Machine-learning estimates, not calculations

Crystal & Method & Remark & Work of separation [J/m2] \\
\hline
Er(0001) [P6$_3$/mmc]/ZnV$_2$O$_6$(001) [C2/m] stack & ML-predicted r²SCAN+rVV10 & this method failed a lab check: work of separation & 3.5 \\
TiB(001) [Pnma]/NaI(100) [Fm$\bar{3}$m] stack & ML-predicted r²SCAN+rVV10 & this method failed a lab check: work of separation & 0.82 \\
I-4 Zr3Te(110) on P6/mmm ZrB2(0001) & ML-predicted r²SCAN+rVV10 & - & 7.56 \\
Fm-3m LiH(100) on Fm-3m Rb2S(111) & ML-predicted r²SCAN+rVV10 & - & 0.22 \\